Surrogate-model predictions

formula & method & remark & work of separation [J/m²] \\
\hline
Mg(0001) on a GaN(10$\bar{1}$0) substrate & ML-r2SCAN+rVV10 & this method failed its lab check & 1.6 \\
Cmcm CaSO4(100) on R-3m CuRhO2(10-14) & ML-r2SCAN+rVV10 & - & 0.32 \\
Cmcm CaTi2O4(001) on P-31c Ti3O(0001) & ML-r2SCAN+rVV10 & - & 2.96 \\
Cmcm NiB(010)/Fm$\bar{3}$m LaN(100) interface & ML-r2SCAN+rVV10 & this method failed a lab check: work of separation & 1.6 \\
I4/mmm In(001)/Fm$\bar{3}$m Co$_2$MnSi(110) interface & ML-r2SCAN+rVV10 & - & 2.17 \\
Pm$\bar{3}$m PrCd(100)/Fm$\bar{3}$m PaN(100) interface & ML-r2SCAN+rVV10 & - & 1.84 \\
Zn(0001) on Al-ended Ti2AlN(0001) (211 MAX structure) & ML-r2SCAN+rVV10 & this method has passed no lab check, and failed one on pairs that react & 1.56 \\
P-3m1 Ta2C(0001) on P6/mmm BaAg5(11-21) & ML-r2SCAN+rVV10 & - & 2.66 \\
TiAl(101) on TiAl-ended Ti3AlN(001) (antiperovskite structure) & ML-r2SCAN+rVV10 & this method has passed no lab check, and failed one on pairs that react & 3.1 \\
P-3m1 MgBr2(0001) on Pmn21 Ag3PSe4(010) & ML-r2SCAN+rVV10 & - & 0.21 \\
P$\bar{3}$m1 Li$_2$CeP$_2$(10$\bar{1}$1)/I4$_1$/a BaMoO$_4$(001) interface & ML-r2SCAN+rVV10 & - & 0.59 \\
P6$_2$22 CrSi$_2$(10$\bar{1}$0)/Fm$\bar{3}$m BaS(100) interface & ML-r2SCAN+rVV10 & - & 1.04 \\
Pm$\bar{3}$m LuMg(110)/P6$_3$/mmc Nd(0001) interface & ML-r2SCAN+rVV10 & - & 1.89 \\
Fm$\bar{3}$m Co$_2$FeAl(111)/P6$_3$/mmc VP(10$\bar{1}$0) interface & ML-r2SCAN+rVV10 & - & 3.78 \\
R32 Ni$_3$Se$_2$(10$\bar{1}$1)/Fm$\bar{3}$m LiBr(100) interface & ML-r2SCAN+rVV10 & this method failed a lab check: work of separation & 0.32 \\
Fm-3m ScB12(100) on I41/a AgTcO4(001) & ML-r2SCAN+rVV10 & this method failed a lab check: work of separation & 2.61 \\